* amorphous zirconium-zinc (85 at.% Zr and 15 at.% Zn): ML-DFT (r2SCAN) (remark: a learned potential made the glass) energy of formation ΔE_f 0.03 eV/atom
* a-W17.6Ti9.9O72.5: ML-r2SCAN+rVV10 (remark: a learned potential made the glass) energy of formation ΔE_f -2.55 eV/atom
* a-GeSb4Te5: ML-r2SCAN+rVV10 (remark: a learned potential made the glass) energy of formation ΔE_f 0.04 eV/atom
* amorphous indium-germanium-tellurium-sulfur (13 at.% In, 18 at.% Ge, 28 at.% Te and 41 at.% S): ML-r2SCAN+rVV10 (remark: a learned potential made the glass) energy of formation ΔE_f -0.26 eV/atom
* a-In14.8Sn10.5Ga8.9Zn4.7O61.2: ML-r2SCAN+rVV10 (remark: a learned potential made the glass) energy of formation ΔE_f -1.80 eV/atom
* a-Si27.9Ti3.7B2O66.3: ML-r2SCAN+rVV10 (remark: a learned potential made the glass) energy of formation ΔE_f -2.98 eV/atom
* amorphous iron-chromium-tantalum (61 at.% Fe, 27 at.% Cr and 12 at.% Ta): ML-DFT (r2SCAN) (remark: a learned potential made the glass) energy of formation ΔE_f 0.26 eV/atom
* a-La12.1Zr8.8Y8.5Te7.4O63.2: ML-r2SCAN+rVV10 (remark: a learned potential made the glass) energy of formation ΔE_f -3.19 eV/atom
* amorphous In64Zn23Fe13 oxide: ML-r2SCAN+rVV10 (remark: a learned potential made the glass) energy of formation ΔE_f -1.77 eV/atom
* amorphous La14Sb86: ML-r2SCAN+rVV10 (remark: a learned potential made the glass) energy of formation ΔE_f -0.20 eV/atom
* a-Si23.8Ba6.6Y3.7B2.6O63.4: ML-r2SCAN+rVV10 (remark: a learned potential made the glass) energy of formation ΔE_f -3.12 eV/atom
* amorphous Si34Al23N36B7 at 2.024 g/cm³: ML-r2SCAN+rVV10 (remark: a learned potential made the glass) energy of formation ΔE_f -0.88 eV/atom